Estimates, from a fitted model

Table. ML-estimated fundamental gap [eV].
Na1.9Cs0.1S2O3: 3.83
MoS0.21Se1.79: 1.56
CuTa0.2Cl1.8: 2.41
AgSbO2: 2.56
Pt0.99Pd0.01As2: 0.52
EuGa2O4: 2.70
Bi0.21Sb1.79Te3: 0.22
BaLiAlS3: 4.10
Cs3Sb0.38Bi1.62Br9: 2.50
SmK3Fe4O12: 0.54
KIr(MoO4)2: 2.07
Li3GaP2: 2.23
Hg0.6Mn0.4Te: 0.78
ZnSiSb2: 1.18
RbAgI0.04P1.96O6: 4.16
RbGa(GeSe3)2: 2.28
LiGdS2: 3.37
Mo0.82W0.18S0.13Se1.87: 1.57
Tb2Sm2SnO8: 4.44
K6MgS4: 3.05
LiAg3NbSe4: 2.09
Na0.9GaCu0.1O2: 3.07
Os0.3Ru0.7KS: 0.70
ZnAlSeAs: 2.46
La0.2Ni7.8O12: 0.86
K2ZnGe3Te8: 1.10
Lu0.99Y0.01PO4: 8.65
AlBiSe3: 1.11
La3GaCuS7: 2.46
Cu3Se3O10: 2.71
TaPPbO5: 3.67
Zn2.94Mg0.06CdSe4: 2.37